Estimates for ideal, clean interfaces

* P6/mmm AlB2(10-12) on Cmcm SnSe(111): estimated r2SCAN+rVV10 (remark: this method failed a lab check: work of separation) work of interfacial separation 1.05 J m⁻²
* tetragonal Sr₄P₂O (001) grown on orthorhombic SrCaGe (100): estimated r2SCAN+rVV10 work of interfacial separation 1.16 J m⁻²
* fcc Ag (100) grown on chalcopyrite MgGeAs₂ (110): estimated r2SCAN+rVV10 (remark: this method failed a lab check: work of separation) work of interfacial separation 1.23 J m⁻²
* orthorhombic LaRh (010) grown on defect chalcopyrite ZnIn₂Se₄ (001): estimated r2SCAN+rVV10 (remark: this method failed a lab check: work of separation) work of interfacial separation 1.89 J m⁻²
* orthorhombic BaCO₃ (001) grown on trigonal Sm₂O₂S (0001): estimated r2SCAN+rVV10 work of interfacial separation 0.36 J m⁻²
* bcc W (110) grown on zinc-blende BeTe (100): estimated r2SCAN+rVV10 (remark: this method failed a lab check: work of separation) work of interfacial separation 2.16 J m⁻²
* Be (0001) on a NiGe (111) substrate: estimated r2SCAN+rVV10 (remark: this method has passed no lab check, and failed one on pairs that react) work of separation (WoS) 2.3 J m⁻²
* cubic LaSb (100) grown on antiperovskite Sr₃BiN (100): estimated r2SCAN+rVV10 (remark: this method failed a lab check: work of separation) work of interfacial separation 0.99 J m⁻²